Predictions of a model fitted to DFT for possibly hypothetical materials (not simulated directly):

Q: What does ML-r2SCAN give for Ba2GaSn4Mo9Pt6 [P-3m1]?
A: The shear modulus G is 39.9 GPa.

Q: What does ML-HSE06+SOC give for the interface of Hg0.125Zn0.875Se0.9375Te0.0625 with AlP, coherently strained to (001)-oriented Si (remark: this method failed a lab check)?
A: The valence-band offset (Hg0.125Zn0.875Se0.9375Te0.0625 minus AlP) is 0.51 eV.

Task: estimate the ML model of a dielectric-dependent hybrid+SOC result for BaHf0.75Ti0.25O3/NaSbO3 on NaNbO3(001) (remark: this method failed a lab check).
Answer: valence-band offset (BaHf0.75Ti0.25O3 minus NaSbO3) 0.75 eV

Q: What does ML-r2SCAN give for Sn6Au3Sr2 [P-62m, no. 189]?
A: The ωp is 3.30 eV.

Q: What does ML-r²SCAN+rVV10 with HSE06 band edges give for the Si3N4 (10−10) (β-silicon nitride type)–Pb (111) interface?
A: The electron barrier height is 3.60 eV.

Task: estimate the ML-r2SCAN result for InZrIr2 [I4/mmm, no. 139].
Answer: shear modulus G 97 GPa

Task: estimate the ML-r2SCAN result for Al2GaIn3Zn6S15 [P31m, no. 157].
Answer: ε_elec from r2SCAN 5.70

Q: What does ML-r2SCAN give for the Al–Sc antisite pair in AlSc3N4 [Pnma, no. 62] (charge: 0)?
A: The swap energy ΔE_swap for two nearby atoms is 0.82 eV.

Task: estimate the ML-r²SCAN+rVV10 with HSE06 band edges result for CuNbO3 (021) (C2/m) with a Cu (110) (Fm-3m) overlayer (remark: this method failed a lab check).
Answer: electron barrier height 0.42 eV

Task: estimate the ML-RPBE result for Au5Pd4Fe (31-1) [C2/m, no. 12].
Answer: ΔE_ads(CH3) at the RPBE level 0.95 eV

Task: estimate the ML-r²SCAN with HSE06 band edges result for F on Se's site in CuBSe2 [I-42d] (remark: further charges may be stable).
Answer: E(+1/0) - E_VBM 1.09 eV

Q: What does an ML model of the study of a defect (r²SCAN, against HSE06's band edges) give for a H interstitial (H_i) in Al5C3N [P6_3/mmc, no. 194] (remark: further charges may be stable)?
A: The E_form (mid-gap Fermi level, growth conditions favoring the defect) is 1.18 eV.